# A fitted model's guesses (not calculations)

| Formula | Space group | Case | Functional | Remark | Electron affinity [eV] |
|---|---|---|---|---|---|
| Y2Te5O13 | P-1 | (-111) surface, from the bulk band edges | ML-r2SCAN+rVV10 | - | 2.80 |
| CoZr2O5(010) surface | P-1, No. 2 | from the bulk band edges | ML-r2SCAN+U | - | 2.93 |
| RbNS2O4F2(10-1) surface | P21/c, No. 14 | from the bulk band edges | ML-DFT-r2SCAN | - | 1.59 |
| Y2Co(SO4)2(TeO3)2(010) surface | P-1, No. 2 | from the bulk band edges | ML-r2SCAN+U | - | 3.20 |
| Mg3Zn2Cd4Te2Se7(110) surface | Pbcn, No. 60 | from the bulk band edges | ML-r2SCAN+rVV10 | - | 4.12 |
| Dion–Jacobson CsNdTa2O7(100) surface | P4/mmm, No. 123 | from the bulk band edges | ML-DFT-r2SCAN | 4f levels left out | 2.56 |
| SrAgSF(101) surface | P4/nmm, No. 129 | from the bulk band edges | ML-DFT-r2SCAN | - | 2.73 |
| C8H8CoN4O2Se2 | P21/c | (100) surface, from the bulk band edges | ML-r2SCAN+rVV10 | - | 3.77 |